Compound; Space group; Case; Method; Remark; Result
Cs2CuPdF6; #139; -; ML-r2SCAN; -; me* 3 m0
amorphous B2Si2O7 on monolayer MoS2; -; -; ML-r2SCAN with hybrid band edges; "a learned potential made the glass; this method failed a lab check"; electron tunneling barrier 3.6 eV
bilayer Hf3Se2; -; -; ML-r2SCAN+rVV10; this method failed a lab check; energy per unit area required to separate the layers 0.50 J m-2
glassy Hf0.68Pb0.32O1.68; -; -; ML-r2SCAN+rVV10; a learned potential made the glass; material density 9.0 g cm⁻³
amorphous Cu49Ti33Te18 oxide; -; -; ML-r2SCAN; a learned potential made the glass; static relative permittivity 20
CsRb2KV2O7; C2/m; -; ML-r2SCAN; -; mh* 9 m0
zinc diphosphate; #12; H interstitial, in the growth limit that most favours this defect; ML-r2SCAN with HSE06 band edges; further charges may be stable; ΔHf (EF = E_VBM + Eg/2) 1.0 eV
Ti3PdNi2; #123; -; ML-r2SCAN+rVV10; -; formation energy -0.4 eV/atom